| compound | symmetry | method | birefringence |
|---|---|---|---|
| Na3Fe3TiO8 | P2/m | ML-r²SCAN+U and HSE06 | 0.40 |